ML-r2SCAN gives La5MnSiN2O8 (P21/c) (temperature: 300) a mean lattice thermal conductivity with one isotope of each element at 300 K by the Boltzmann equation in r2SCAN of 1.9 W/(m K).